Machine-learning estimates, not calculations

{"formula": "monoclinic HfO2", "sg": "P21/c", "case": "As on Hf's site next to Sr on Hf's site", "xc": "ML-estimated HSE06", "binding energy (positive if they attract) (As_Hf(-3) + Sr_Hf(-2) → As_Hf–Sr_Hf(-5)) [eV]": -0.87}
{"formula": "wurtzite GaN", "sg": "P63mc", "case": "nearest-neighbour configuration of Te occupying one N site and an interstitial Fe atom", "xc": "estimated HSE06", "neutral complex dissociation energy [eV]": 0.27}